Co3Cr3V2La6O21 (#160) by ML-DFT-HSE06 -> high-frequency dielectric constant 5.28